These calculated values have been blurred a little, so none is exact

formula, symmetry, case, theory, remark, result
HfO₂, "Pca2₁, No. 29", nearest-neighbor Sc(Hf)–Zr(Hf) pair, approximate HSE06, -, acceptor level (-1/0) above Ev 0.61 eV
beta-Si₃N₄, -, nearest-neighbor Ge(Si)–Vac(Si) pair, approximate HSE06, Ge_Si–v_Si(-4) may not be converged; Ge_Si–v_Si can rearrange into a lower defect, transition level (-4/-2) above Ev 3.11 eV
HfSiO₄, "I4₁/amd, No. 141", nearest-neighbor La(Hf)–Si(Hf) pair, approximate HSE06, -, "binding energy Eb (Fermi level in the middle of the gap, positive = bound) 0.61 eV"
tetragonal SnO, -, "Pd hopping between interstitial positions, q = 0", approximate HSE06, -, migration energy in the (0 0 1) plane 1.18 eV
cubic Sc2O3, Ia-3, Zr on Sc's site, approximate HSE06, -, transition level (-1/+1) above Ev 5.63 eV
bulk 2H-MoS₂, -, "Si hopping between interstitial positions, q = 0", approximate r2SCAN, -, migration energy in the (0 0 1) plane 1.29 eV
wurtzite GaN, -, nearest-neighbor Ge(Ga)–Sc(Ga) pair, approximate HSE06, -, "binding energy Eb (Ge(Ga)⁺¹ + Sc(Ga)⁰ ⇌ (Ge(Ga)–Sc(Ga))⁺¹, positive = bound) -0.16 eV"
rock-salt MgO, -, "Br hopping between interstitial positions, q = +1", approximate r2SCAN, "The lowest form's or the saddle's largest moves, in the smaller cell and then in HSE06, add up to over 0.8 Å, so HSE06's value is less sure", 3D migration energy barrier Em 2.17 eV